# ML estimates for known or invented materials (not simulated directly)

orthorhombic Hf4Sn6Te13As2Se (Amm2, #38) was studied in ML-r²SCAN+rVV10, where its ε_2^inter(1.5 eV) equals 16. orthorhombic Mg12Mn10AlSn (Immm, #71) was studied in ML-DFT-r2SCAN, where its ε_2^inter(1.5 eV) equals 29. Within ML-DFT-r2SCAN, monoclinic CaGaAuGe (Pm, #6) is found to have an ε_2^inter(1.5 eV) of 23. Within ML-DFT-r2SCAN, tetragonal Sc5Si2PdRu4Au6 (P4/mmm, #123) is found to have an ε_2^inter(1.5 eV) of 24. Within ML-DFT-r2SCAN, hexagonal ScAlCuNi (P-6m2, #187) is found to have an ε_2^inter(1.5 eV) of 14. rhombohedral SnTe6Pd2 (R-3m, #166) was studied in ML-DFT-r2SCAN, where its ε_2^inter(1.5 eV) equals 38. cubic Ti6Fe4PdPt2 (Pm-3m, #221) was studied in ML-DFT-r2SCAN, where its ε_2^inter(1.5 eV) equals 24. Within ML-DFT-r2SCAN, orthorhombic Mn3Ni3SbPd4W3 (Fddd, #70) is found to have an ε_2^inter(1.5 eV) of 33. Within ML-DFT-r2SCAN, rhombohedral Ti2InB (R3m, #160) is found to have an ε_2^inter(1.5 eV) of 20. Within ML-DFT-r2SCAN, monoclinic Ba2Zn3Sn3Pd2 (Cm, #8) is found to have an ε_2^inter(1.5 eV) of 20. Within ML-DFT-r2SCAN, tetragonal NaNi9HgGe2As2 (P4/mmm, #123) is found to have an ε_2^inter(1.5 eV) of 26. orthorhombic K2Ag3Sn (Cmm2, #35) was studied in ML-DFT-r2SCAN, where its ε_2^inter(1.5 eV) equals 17. Within ML-DFT-r2SCAN, cubic Sr3InGaTa2 (I-43d, #220) is found to have an ε_2^inter(1.5 eV) of 21. trigonal Y2MgIr3 (P-3m1, #164) was studied in ML-DFT-r2SCAN, where its ε_2^inter(1.5 eV) equals 24. Within ML-DFT-r2SCAN, orthorhombic Ga2Fe2Si6Mo13Au (Imma, #74) is found to have an ε_2^inter(1.5 eV) of 36. rhombohedral Cu2Au4MgIn (R-3m, #166) was studied in ML-DFT-r2SCAN, where its ε_2^inter(1.5 eV) equals 6. Within ML-DFT-r2SCAN, tetragonal Ba2Sr2Ir (P4/mmm, #123) is found to have an ε_2^inter(1.5 eV) of 13. cubic AuSc (Pm-3m, #221) was studied in ML-DFT-r2SCAN, where its ε_2^inter(1.5 eV) equals 5.5. Within ML-DFT-r2SCAN, Mg4Zn2Ru3Au6 (P3m1) is found to have an ε_2^inter(1.5 eV) of 27. Rh4CuGa5 (P4/mmm) was studied in ML-DFT-r2SCAN, where its ε_2^inter(1.5 eV) equals 24. monoclinic Ca4Sb3P3Pt8 (C2/m, #12) was studied in ML-DFT-r2SCAN, where its ε_2^inter(1.5 eV) equals 20. tetragonal Zn2RuNi (P4/mmm, #123) was studied in ML-DFT-r2SCAN, where its ε_2^inter(1.5 eV) equals 24. orthorhombic LaY2Pt2AgIn3 (Amm2, #38) was studied in ML-DFT-r2SCAN, where its ε_2^inter(1.5 eV) equals 31. Hf6Zn4O (Pm-3m) was studied in ML-DFT-r2SCAN, where its ε_2^inter(1.5 eV) equals 25.